According to ML-r2SCAN, amorphous Ta42Si39Y19 oxide (remark: a learned potential made the glass) has an estimated gap with tail states of 3.94 eV. According to ML-HSE06, non-crystalline Si0.55Sr0.41Ti0.04O1.041N0.366 (remark: a learned potential made the glass) has an estimated gap with tail states of 3.83 eV. At the ML-r2SCAN level, amorphous Si60Y20Al20 oxide (remark: a learned potential made the glass) shows an estimated gap with tail states of 4.70 eV. According to ML-HSE06, amorphous Si92La8 oxide (remark: a learned potential made the glass) has an estimated gap with tail states of 6.11 eV. According to ML-r2SCAN, non-crystalline Ta0.64Si0.36O1.687N0.422 (remark: a learned potential made the glass) has an estimated gap with tail states of 2.72 eV. According to ML-HSE06, non-crystalline As16S84 (remark: a learned potential made the glass) has an estimated gap without tail states of 3.00 eV. According to ML-HSE06, non-crystalline Ge25S75 (remark: a learned potential made the glass) has an estimated gap without tail states of 3.19 eV. According to ML-r²SCAN+D3, non-crystalline As69Te31 (remark: a learned potential made the glass) has an estimated gap without tail states of 1.09 eV.